Estimates for ideal, clean interfaces

film of Mo$_{2}$B(101) (I4/mcm) on Ar(111) (Fm$\bar{3}$m) | ML-estimated r2SCAN+rVV10 (remark: this method failed a lab check: work of separation) | W$_{sep}$: 0.2 J/m^2
film of HfTe$_{3}$(001) (P2$_{1}$/m) on MoSi$_{2}$(110) (I4/mmm) | ML-estimated r2SCAN+rVV10 | W$_{sep}$: 1.2 J/m^2
P63/mmc MoSe2(0001) on P4/nbm BaAl2Te4(100) | ML-estimated r2SCAN+rVV10 | W$_{sep}$: 0.2 J/m^2
film of PtCoO$_{2}$(01$\bar{1}$2) (R$\bar{3}$m) on LiO(0001) (P6$_{3}$/mmc) | ML-estimated r2SCAN+rVV10 (remark: this method failed a lab check: work of separation) | W$_{sep}$: 0.9 J/m^2
film of NbFeSb(110) (F$\bar{4}$3m) on BaF$_{2}$(110) (Fm$\bar{3}$m) | ML-estimated r2SCAN+rVV10 | W$_{sep}$: 1 J/m^2
Hf(0001)/Si-terminated W$_{5}$Si$_{3}$(110) stack | ML-estimated r2SCAN+rVV10 (remark: this method has passed no lab check, and failed one on pairs that react) | W$_{sep}$: 3.7 J/m^2
Pm-3m ThRh3(100) on Fm-3m La(110) | ML-estimated r2SCAN+rVV10 | W$_{sep}$: 4.5 J/m^2
film of Pt$_{3}$Ge$_{2}$(001) (Pnma) on YGe(010) (Cmcm) | ML-estimated r2SCAN+rVV10 | W$_{sep}$: 2.3 J/m^2